Estimated by a model fitted to DFT

Formula	Method	Work of separation [J/m²]
P4/mmm MnPt(001) on Fm-3m Al(110)	estimated r2SCAN+rVV10	3.64
I4/mcm CuAl2(101) on Pm-3m ScPd3(100)	estimated r2SCAN+rVV10	3.67